Crystal, Theory, Interface energy [J/m²]
Nb2Se3 on InAs(001), ML-r2SCAN, 0.73
PdCu₃/diamond(110) stack, ML-r2SCAN, 4.46